Properties predicted by machine learning for real and hypothetical materials (not calculations)

When amorphous As23S61Te16 is calculated with ML-r2SCAN+D3 (remark: a learned potential made the glass), the formation energy E_f is 0.02 eV/atom.
When a film of Pb (111) on BaWO₄ (101) is calculated with ML-r2SCAN+rVV10 with HSE06 band edges, the n-type Schottky barrier height is 2.71 eV.
When tetragonal Nb₅Si₃ (100) on a hexagonal BN (0001) substrate is calculated with ML-r2SCAN+rVV10 (remark: this method failed a lab check), the interface separation energy is 0.66 J m⁻².
When CsRu4Ge3 [P4/mmm] is calculated with ML-r2SCAN+rVV10, the bulk modulus K is 62 GPa.
We ran ML-r2SCAN on Rh alloyed with Pd (T = 700 K) and found that its grain-boundary segregation free energy ΔG_seg is -0.24 eV.
When a Tl₃TeS₂Cl(013) slab [Amm2, No. 38] is calculated with ML-r2SCAN+rVV10, the E_surf is 0.29 J m⁻².
When the trigonal Nd₂O₂Se (011̄1)/orthorhombic InS (010) heterointerface is calculated with ML-r2SCAN+rVV10 with HSE06 band edges (remark: 4f levels left out), the hole barrier from Nd₂O₂Se into InS is 0.02 eV.
When Ga15Al16Ge2As31 [R3m] is calculated with ML-r2SCAN, the shear modulus is 43.8 GPa.
We ran an ML model of the study of adsorption in HSE06 (starting from r2SCAN's structures) on a V₂CoRu(110) slab [Fm3̄m, No. 225] and found that its OH adsorption energy (HSE06) is -1.61 eV.
When BaMgAgSb₂ [I4̄m2, No. 119] is calculated with ML-r2SCAN+rVV10, the bulk modulus K is 45.1 GPa.
When a (001) slab of Ca₂SnAl₂Si₃O₁₂(OH) [P2₁/m, No. 11] (from the bulk band edges) is calculated with ML-HSE06, the VBM depth below vacuum is 5.82 eV.
When amorphous Si–As–Te–Se (8 at.% Si, 37 at.% As, 20 at.% Te and 35 at.% Se) is calculated with ML-r2SCAN+D3 (remark: a learned potential made the glass), the formation energy E_f is -0.03 eV/atom.
We ran ML-r2SCAN+rVV10 on LiAg5Cl6 [C2/m] and found that its bulk modulus K is 49.1 GPa.
We ran ML-r2SCAN on Al alloyed with Fe (T = 500 K) and found that its grain-boundary segregation free energy ΔG_seg is -0.36 eV.
We ran ML-r2SCAN on InP (110) with a ScNiSi overlayer and found that its interfacial energy σ is 0.23 J m⁻².
We ran ML-r2SCAN+rVV10 on Pm-3m TmMg(110) on P6/mmm BaAg5(10-10) (remark: this method failed a lab check) and found that its interface separation energy is 2.11 J m⁻².